Estimated by a model fitted to DFT

crystal; functional; ideal work of separation (W_sep) [J/m2]
Zn3Mo2O9 (001)/cubic C (110); estimated r²SCAN+rVV10; 1.4